Estimates, from a fitted model

# ML-estimated θ_D [K]
Sr2Cr3As1.8B0.2O2 is 323
C2/c NaAlGe2O6 is 578
SrSbP2 is 249
cubic Ba0.92Ni4Sb5.29Sn6.71 (Im-3) is 264
MgSnP2 is 346
Ba3Rh3.85Co0.15Si13 is 380
LuIr2Al is 309
LaPr3(CoPd)8 is 258
Sb2Te1.38Se1.62 is 179
Fe3Zn8Bi6S14Se6 is 223
hexagonal Re0.76V0.24 (P63/mmc) is 352
RhSn4 is 247
GdAlO is 382
Re3SiS6O14 is 277
MgTaVW is 294
Ca0.985Sr0.0004Ba0.0066VO2.91 is 641
orthorhombic YSiRh2C (Cmcm) is 355
Zn2RbS2 is 255
Ca4YMg is 243
K0.03Li0.97Al0.1Co0.5Ni0.4O2 is 564
Ca2PtIn3 is 236
Zn0.37Co0.63S is 335
TiGeO is 497
La3Bi1.6Sb2.4Pt3 is 195